Surrogate-model predictions

With estimated r²SCAN+rVV10, we obtain for the Pt(111)–ZrSi₂(001) interface (remark: this method has passed no lab check, and failed one on pairs that react) a work of separation of 4.59 J/m².